Ca₂Ag₂Bi [Immm] | ML-r²SCAN | modulus of rigidity (G) 20 GPa
H₂C₃O [P3̄m1] | ML-HSE06, on the structure from r2SCAN+rVV10 | HSE06 electronic dielectric constant 3.1
Sr₃Sc₂ZrAs₆ [C2/m] | ML-r2SCAN+rVV10 | K0 66 GPa
BaTb₄Y₄O₁₄ [P2/m] | ML-r²SCAN (remark: 4f levels left out) | predicted bandgap energy 3.9 eV
CrNi14Pa [P4/mmm] | ML-r²SCAN | ΔEf 0.0 eV/atom
Ba₂CuO₂F₂ [P4̄b2] | ML-HSE | ε_inf 3.5
beryllium telluride (001)–Er₃Si₅ interface | ML-r²SCAN | interfacial energy σ 0.0 J m-2
Na₂CuNbTe₄ [Aem2] | ML-r2SCAN+rVV10 | modulus of rigidity (G) 7 GPa
non-crystalline Sn₀.₅₉Si₀.₂₃Zn₀.₁₈Ox | ML-r2SCAN+rVV10 (remark: a learned potential made the glass) | modulus of elasticity 104 GPa
non-crystalline Si₀.₆₃Sr₀.₂₂Zr₀.₁₅Ox | ML-r2SCAN with HSE06's shift (remark: a learned potential made the glass; this method failed a lab check) | predicted Tauc gap energy ET 5.9 eV
C₈H₄O₄Sn [C2] | ML-r2SCAN+rVV10 | hole effective mass 5 m0
(101̄1)-oriented Sc₂WRe₃ surface [P6₃/mmc] | ML-RPBE | energy of adsorption of CO (GGA-RPBE) -2.7 eV
film of cubic hafnium nitride (100) on hexagonal chromium antimonide (101̄0) | ML-r2SCAN+rVV10 (remark: this method failed a lab check) | work of separation W_sep 1.7 J m-2
trigonal discandium carbide (0001)/rhombohedral La₄Ti₃O₁₂(0001) interface | ML-r2SCAN+rVV10 with HSE06 band edges (remark: this method failed a lab check) | electron injection barrier 0.3 eV
NaSmSe2 [R-3m, No. 166], substitutional Fe impurity at the Sm site | ML-HSE (remark: further charges may be stable; 4f levels left out) | (0/1-) level relative to the valence band maximum 1.0 eV
junction between lead metastannate and BaZr₀.₇₅Sn₀.₂₅O₃ on a (001) PbSnO₃ substrate | an ML model of a dielectric-dependent hybrid with spin–orbit coupling (remark: this method failed a lab check) | ΔEv (PbSnO₃ relative to BaZr₀.₇₅Sn₀.₂₅O₃) 1.0 eV
Hf6ZrSnO16 [P-42m] | ML-HSE | predicted bandgap energy 6.0 eV
NH₄LuBr₄ [C2/c] | ML-r2SCAN+rVV10 | hole effective mass 3.1 m0
Li₄FeCoI₈ [P1̄] | ML-r2SCAN+U+rVV10 and HSE06 | ε_inf 4.3
cadmium telluride (001)–Zr₅Te₄ interface | ML-r²SCAN | interfacial energy σ 0.2 J m-2
Mn₃RhPb [Pm3̄m], neutral rhodium vacancy (VRh), Rh-rich growth conditions | ML-r²SCAN | formation energy 1.6 eV
ordered CdS₀.₈₇₅Se₀.₁₂₅ [F4̄3m], Cdᵢ diffusion, ion charge: 2, path: the easiest | ML-r2SCAN+rVV10 on a learned potential's paths | Em 0.6 eV
non-crystalline GeScOx (Ge:Sc = 78:22) | ML-r²SCAN (remark: a learned potential made the glass) | predicted bandgap energy with band tails included 3.6 eV
Y₈Al₃V₉Ga₄Pd₁₆ [P4̄m2] | ML-r²SCAN | plasma frequency ωp 1.8 eV
Ce2MnO5 [Pnma] | ML-r²SCAN | modulus of rigidity (G) 56 GPa
Ca2Ge22O33 [P1] | ML-r2SCAN+U | electron effective mass 3 m0
Na₃B₆O₁₀Br [Pnma] | ML-r²SCAN | ε_inf 2.4
CdSeO₄ [Cmmm] | ML-r²SCAN (remark: without LO-TO splitting) | highest phonon wavenumber at q = 0 (without LO–TO splitting) 809 1/cm
copper(110)–1L indium monoselenide interface | ML-r2SCAN+rVV10 | unrelaxed work of separation W_sep 0.9 J m-2
Ti5Zn4 [P63/mcm] | ML-r²SCAN | predicted bandgap energy 0.0 eV
bcc Ta, Fe as a dilute alloying solute | ML-r²SCAN | solution energy referenced to the solute's elemental chemical potential 0.4 eV
In0.4375Ga0.5625As/In0.875Ga0.125As0.125P0.875 on GaAs0.625Sb0.375(001) | ML-HSE06 with spin–orbit coupling (remark: this method failed a lab check) | ΔEc (In₀.₈₇₅Ga₀.₁₂₅As₀.₁₂₅P₀.₈₇₅ relative to In₀.₄₃₇₅Ga₀.₅₆₂₅As) 0.2 eV